SrSe(100) with a cubic GaN(100) overlayer | ML-r²SCAN+rVV10 with HSE06 band edges | valence offset (film less substrate): -0.18 eV
AlInN$_{2}$(100) [wurtzite (11-20)] with a Cu$_{2}$CdSnS$_{4}$(103) overlayer, lattice match 3 | ML-r²SCAN+rVV10 with HSE06 band edges | valence offset (film less substrate): 0.92 eV
SrS(100) with a KDyS$_{2}$(10-11) overlayer | ML-r²SCAN+rVV10 with HSE06 band edges (remark: 4f levels left out) | valence offset (film less substrate): -0.27 eV
I4/mcm KInTe2(211) on Ibam SiSe2(100) | ML-r²SCAN+rVV10 with HSE06 band edges | valence offset (film less substrate): 1.46 eV
InSiTe$_{3}$(0001) with an Y$_{2}$Si$_{2}$O$_{7}$(110) overlayer | ML-r²SCAN+rVV10 with HSE06 band edges | valence offset (film less substrate): -2.19 eV
trigonal SiO$_{2}$(01-11) with a PdS(001) overlayer | ML-r²SCAN+rVV10 with HSE06 band edges | valence offset (film less substrate): 2.95 eV
Pbam PbZrO3(100) on P63mc ZnO(11-20) | ML-r²SCAN+rVV10 with HSE06 band edges | valence offset (film less substrate): 1.01 eV
BaSnO$_{3}$(110) with a ScAlN$_{2}$(110) [wurtzite (10-10)] overlayer | ML-r²SCAN+rVV10 with HSE06 band edges | valence offset (film less substrate): 2.08 eV